Learned estimates of DFT results (not simulated directly).

Calculations on orthorhombic BaLa2O4 (space group No. 63) with ML-PBE0 (remark: without LO-TO splitting) yield a highest-frequency Γ mode without LO–TO splitting of 514 1/cm. Calculations on an ErZn12/Ge (111) Schottky junction with ML-DFT-r2SCAN yield an interfacial energy of 0.71 J m⁻². With ML-DFT-r2SCAN, we obtain for HfSiO4 with a Zn3Rh overlayer, with 7 interfacial O atoms per nm² (remark: a learned potential made the glass; this method failed a lab check) an effective work function of 5.09 eV. Calculations on monoclinic Al6GaTi2 (space group No. 12) with ML-DFT-r2SCAN yield an estimated bandgap energy of 0.00 eV.